Rough figures, taken from calculations and perturbed at random

α-Al2O3 [R-3c, No. 167], Si_Al–O_i pair by approximate HSE => binding energy of the complex (Si_Al^{-} + O_i^{2-} → (Si_Al-O_i)^{3-}, > 0 is attractive) 0.49 eV
monoclinic HfO2 [P21/c], La on Hf's site next to interstitial Cu by approximate HSE => binding energy of the complex (neutral defects, > 0 is attractive) 4.52 eV
wurtzite GaN, Sc_Ga–V_N pair by approximate HSE => binding energy of the complex (neutral defects, > 0 is attractive) 0.73 eV
4H-SiC, Al_Si–V_C pair by approximate HSE => binding energy of the complex (neutral defects, > 0 is attractive) 2.99 eV
Si-I, Ga_Si–F_i pair by approximate HSE => binding energy of the complex (neutral defects, > 0 is attractive) 1.9 eV
ordered Hf0.5Zr0.5O2 [Pc, No. 7], Ga_Hf–Si_Hf pair, ordered alloy by approximate HSE => binding energy of the complex (Ga_Hf^{-} + Si_Hf^{0} → (Ga_Hf-Si_Hf)^{-}, > 0 is attractive) 0.3 eV
monoclinic Ga2O3, Be_Ga–Si_Ga pair by approximate HSE => binding energy of the complex (Be_Ga^{-} + Si_Ga^{+} → (Be_Ga-Si_Ga)^{0}, > 0 is attractive) 0.34 eV
hexagonal La2O3 [P-3m1, No. 164], F_O–Hf_La pair by approximate HSE (remark: a level of F_O(0) may be missing; a level of Hf_La(0) may be missing) => binding energy of the complex (neutral defects, > 0 is attractive) -0.01 eV
monoclinic ZrO2, Si_Zr–Ta_Zr pair by approximate HSE => binding energy of the complex (Si_Zr^{+} + Ta_Zr^{+} → (Si_Zr-Ta_Zr)^{2+}, > 0 is attractive) 0.14 eV
c-In2O3, Sn_In–Zn_In pair by approximate HSE => binding energy of the complex (E_F at the CBM, > 0 is attractive) 0.52 eV